Surrogate-model predictions.

Compound, Space group, Theory, Remark, Result
La₃ErAl₄Ag₄Mo₃, P1, ML-r2SCAN, -, resistivity ρ at 300 K 118 micro-ohm cm
NbPt₂/AlGaAs₂ (110) metal-semiconductor junction, -, ML-r²SCAN with HSE06 band edges, this method failed a lab check, electron injection barrier 0.89 eV
RuSb on AlGaN2(10-10), -, ML-r²SCAN with HSE06 band edges, this method failed a lab check, electron injection barrier 2.11 eV
Pd6Hg9ZnSe2, P-4m2, ML-r²SCAN+rVV10, -, bulk elastic modulus 90 GPa